Neural-network predictions for materials that may not exist (not simulated directly)

Calculations on Nb₄Se (niobium selenide) in P4̄2₁c with ML-r2SCAN+rVV10 yield a density of 8.47 g/cm³.
With ML-DFT-r2SCAN, we obtain for intermetallic Ba₈MgGa₂ in C2/m a resistivity times mean free path along best axis of 52.0 ×10⁻¹⁶ Ω m².
Calculations on La₂SeS₂ in I4₁md with ML-DD-r2SCANH with spin-orbit coupling yield an excess of the least direct gap over the band gap by DD-r2SCANH of 0.041 eV.
With ML-DFT-r2SCAN, we obtain for BaMn₂O₈ in Fddd an elastic constant (C12) of 46 GPa.
With ML-DFT-r2SCAN, we obtain for intermetallic HfTa₂ in I4/mmm a resistivity times mean free path along worst axis of 10.5 ×10⁻¹⁶ Ω m².
Calculations on Na₄TeO₅ in I4 with ML-DFT-r2SCAN yield a hole Frohlich coupling of 12.2.
With ML-DFT-r2SCAN, we obtain for Co₁₄AlSi (cobalt aluminum silicide) in P4/mmm a largest atomic moment of 1.98 μB.
Calculations on intermetallic Ta₂PdW₅ in Pbam with ML-DFT-r2SCAN yield a net moment of 0.000 μB/atom.
Calculations on cubic spinel ZnAl₂S₄ (100) covered by cubic GaAs (111)B with ML-r2SCAN+rVV10 with HSE06 band edges yield a conduction offset (film less substrate) of -0.20 eV.
Calculations on TaScO₃S in P4/nmm with ML-r2SCAN+rVV10 yield a bulk over shear modulus of 2.31.
Calculations on SrCuRaO3 in P1 with ML-r2SCAN shifted to the HSE06 gap yield a direct absorption at 589 nm of 0.0 per μm.
With ML-DFT-r2SCAN, we obtain for Ga₂Al₄CaSr₂Si₆Te₂₄ in Imm2 a Debye temperature of the mean phonon frequency of 281 K.
Calculations on CaBe2Ge2-type Pt₂SrAs₂ with ML-DFT-r2SCAN yield an interband ε2 (1 eV) of 27.0.
With ML-DFT-r2SCAN, we obtain for the (11-20) surface of K2PdN2 in P-3m1 a filled surface states above valence top of 0.270 eV.
With ML-r2SCAN+rVV10, we obtain for FrRb₂Au₃Sb₂ (francium rubidium gold antimonide) in R3̄m an electron mass (along c) of 0.45 m_e.
With ML-DFT-r2SCAN, we obtain for intermetallic ScCr₂Ir in Immm a resistivity times mean free path along best axis of 20.0 ×10⁻¹⁶ Ω m².
Calculations on WMoMn₂Cs₂O₁₂ in P2₁/m with ML-DFT-r2SCAN yield an electron mass (along c) of 7.8 m_e.
Calculations on Dy₃Ru₄Si₁₂ (dysprosium ruthenium silicide) in Cmce with ML-DFT-r2SCAN yield a lowest plasma frequency of 1.41 eV.
Calculations on Y₆Si₂AsSe₃ in C2/m with ML-r2SCAN+rVV10 yield a resistivity times mean free path along best axis of 32.7 ×10⁻¹⁶ Ω m².
Calculations on intermetallic Sc₂Pd₂Rh in C2/c with ML-DFT-r2SCAN yield an absorption of a small sphere in water (400 to 700 nm) of 13.9 μm²/μm³.
Calculations on intermetallic EuY₇ in F4̄3m with ML-DFT-r2SCAN yield an interband ε2 (1.5 eV) of 20.3.
Calculations on Hf₃Nb₂SnB₈ (hafnium niobium tin boride) in R3m with ML-DFT-PBEsol yield a states at Fermi level of 0.178 per eV per atom.
Calculations on a (112̄6) slab of Sr₃MgHfO₆ (strontium magnesium hafnium oxide) in R3̄c with ML-DFT-r2SCAN yield a filled surface states above valence top of 0.430 eV.
With ML-DFT-r2SCAN, we obtain for intermetallic MgZrIrPa in F4̄3m a vibrational free energy (100 K) of 20.1 meV/atom.